# A fitted model's guesses for possibly hypothetical materials (not simulated directly)

With ML-r2SCAN, we obtain for Ba$_{6}$Mg$_{5}$Ga intermetallic (Immm, no. 71) a R at λ = 650 nm of 52 %. Calculations on RuVO$_{4}$ (ruthenium vanadium oxide) (I4$_{1}$md, no. 109) with ML-r2SCAN yield a plasma frequency along the direction where it is lowest of 0.7 eV. With ML-r2SCAN+rVV10 with HSE06 band edges, we obtain for a film of Na$_{2}$Te(111) [Fm-3m] on Li$_{3}$TaO$_{4}$(001) [C2/c] a barrier height for electrons going from Li$_{3}$TaO$_{4}$ to Na$_{2}$Te of -0.7 eV. Calculations on CuCoSiSe$_{4}$ (I-4, no. 82) with ML-r2SCAN yield a phonon free energy at 1000 K of -393 meV per atom. With ML-r2SCAN, we obtain for BiGeSbO6 (P42nm) an electron-polaron binding energy E$_{b}$ of 118 meV. Calculations on C on O's site in NiO2 (P-3m1) with ML-HSE06 (remark: further charges may be stable) yield a (0/−1) defect level below the bottom of the conduction band of 0.8 eV. Calculations on TaNb$_{2}$VCo$_{2}$ intermetallic (Cmmm, no. 65) with ML-r2SCAN yield a largest magnetic moment from the spin density integrated over an atomic sphere of 1.2 μB. With ML-r2SCAN, we obtain for Zr6AuBi2 (P-62m) a L* value of 77. Calculations on RhF$_{2}$ (rhodium fluoride) (Pbca, no. 61) with ML-r2SCAN shifted to the HSE06 gap yield a long-wavelength refractive index of 2.3. With ML-r2SCAN, we obtain for Ca$_{2}$CuSi$_{3}$ (calcium copper silicide) (Fmmm, no. 69) an ε″(633 nm) of 13. With ML-r2SCAN+rVV10, we obtain for HgSb$_{2}$ (mercury antimonide) (R3m, no. 160) a cohesive energy with SOC of 2.0 eV atom⁻¹. With ML-r2SCAN, we obtain for Ca$_{2}$VP$_{3}$O$_{12}$ (F-43m, no. 216) a phonon band center of 481 1/cm. Calculations on SrMgPdH$_{4}$ (strontium magnesium palladium hydride) (P2$_{1}$3, no. 198) with ML-r2SCAN yield a Debye temperature Θ$_{D}$ based on the mean phonon frequency ⟨ω⟩ of 1142 K. With ML-r2SCAN, we obtain for ScPt$_{6}$Zn intermetallic (P4/mmm, no. 123) a R at λ = 550 nm of 59 %. With ML-r2SCAN with HSE06 band edges, we obtain for Cu on Dy's site in Li3DySb2 (P-3m1) (in the growth that favours it most) (remark: further charges may be stable) a formation energy at the VBM for charge state -1 of 1.2 eV. With ML-r2SCAN, we obtain for the (11-20) face of SrZn$_{7}$O$_{8}$ (strontium zinc oxide) (P3m1, no. 156) a predicted forbidden gap width at the crystal surface of 1.4 eV.